Estimated by a model fitted to DFT

estimated HSE06 gives As on N's site next to Ti on Ga's site in wurtzite GaN (P63mc) (remark: shallow levels aren't counted) a transition level above valence band (+1/0) of 2.75 eV. ML-predicted r2SCAN predicts that S hopping between interstitial positions in tetragonal zirconium oxide (q=-2) has a migration barrier of 1.26 eV. ML-HSE06 predicts that the Co–Ge complex (Co_i–Ge_Al) in wurtzite aluminium nitride (P6_3mc) (remark: shallow levels aren't counted) has a transition level above valence band (+1/0) of 3.79 eV.